ML-r²SCAN+rVV10 predicts that Al15 Eu2 Sn2 (space group R3̄m, rhombohedral) has a Young's modulus of 93 GPa.